At the ML-DFT-r2SCAN level, Ga/V site exchange in V$_3$Ga (vanadium-gallium) [Pm$\bar{3}$n] (charge: 0) shows a formation energy of a close antisite pair of 0.71 eV.